Surrogate-model predictions

Within surrogate r2SCAN+rVV10, C11b TaNi2(110)/layered hexagonal MgMoN2(10-10) (remark: this method failed a lab check: work of separation) is found to have a work of separation of 2.01 J/m2.

Within surrogate r2SCAN+rVV10, hexagonal Pm(0001)/monoclinic Pt6Si5(001) is found to have a work of separation of 4 J/m2.

Within surrogate r2SCAN+rVV10, hexagonal NdGa2(10-12)/bct In(101) is found to have a work of separation of 1.68 J/m2.

monoclinic TiS3(10-1)/cubic CdF2(110) was studied in surrogate r2SCAN+rVV10, where its work of separation equals 0.61 J/m2.

Within surrogate r2SCAN+rVV10, TiSi2(111) (Fddd)/orthorhombic CsO(010) (remark: this method failed a lab check: work of separation) is found to have a work of separation of 1.1 J/m2.

Within surrogate r2SCAN+rVV10, face-centered cubic Au(111)/trigonal Tm2O2S(0001) (remark: this method failed a lab check: work of separation) is found to have a work of separation of 0.77 J/m2.

Within surrogate r2SCAN+rVV10, I4/mmm Ca4P2O(001) on P-4m2 HgCdTe2(112) [zincblende (110)] is found to have a work of separation of 0.47 J/m2.

a film of Ce(111) on YTaO4(−111) was studied in surrogate r2SCAN+rVV10 (remark: this method failed a lab check: a work of adhesion's change between two substrates), where its work of separation equals 1.63 J/m2.

Within surrogate r2SCAN+rVV10, rhombohedral LaAlO3(10-14)/cubic LuNiSb(110) is found to have a work of separation of 1.23 J/m2.

trigonal CaI2(0001)/rhombohedral Ba2NF(0001) was studied in surrogate r2SCAN+rVV10, where its work of separation equals 0.27 J/m2.

orthorhombic Sr3Sn2O7(100)/cubic ZnGa2O4(100) was studied in surrogate r2SCAN+rVV10, where its work of separation equals 1.7 J/m2.

Within surrogate r2SCAN+rVV10, Fddd Sc2Se3(001) on R3m RbIO3(11-20) is found to have a work of separation of 0.69 J/m2.